KZr6Te2 in I4/mmm; ML-DFT (r2SCAN); formation energy: -0.5 eV per atom
Sr2GaSbO6 in R-3, at 300 K; ML-r²SCAN+U; κL (isotopically pure): 2.7 W/(m K)
monoclinic BiLa3O6 in No. 12; ML-DFT (r2SCAN); total (electronic + ionic) dielectric constant: 36
triclinic Mn2Se4W(011) in No. 1; ML-DFT (r2SCAN); E_vac − EF: 5.1 eV